These calculated values have been blurred a little, so none is exact

{"formula": "h-BN", "case": "Si-on-B substitution complexed with a C-on-B substitution", "xc": "approximate DFT-HSE06", "E_b (positive means attraction) for C_B[0] + Si_B[−1] ⇌ (C_B–Si_B)[−1] [eV]": 0.14}
{"formula": "2H-MoS2", "sg": "P6_3/mmc", "case": "P-on-S substitution complexed with an O-on-S substitution", "xc": "approximate DFT-HSE06", "E_b (positive means attraction) for Fermi energy at the conduction band edge [eV]": -0.32}
{"formula": "low quartz (SiO2)", "case": "Ga-on-Si substitution complexed with a B-on-Si substitution", "xc": "approximate DFT-HSE06", "E_b (positive means attraction) for B_Si[0] + Ga_Si[−1] ⇌ (B_Si–Ga_Si)[−1] [eV]": 0.95}
{"formula": "ZrHfO4", "sg": "Pc", "case": "Ti-on-Hf substitution complexed with an Al-on-Hf substitution, modeled as an ordered alloy", "xc": "approximate DFT-HSE06", "remark": "Al_Hf–Ti_Hf(+1) can rearrange into a lower defect; Al_Hf–Ti_Hf can rearrange into a lower defect; the host may rearrange around Al_Hf–Ti_Hf(+1)", "E_b (positive means attraction) for Al_Hf[0] + Ti_Hf[+1] ⇌ (Al_Hf–Ti_Hf)[+1] [eV]": 0.61}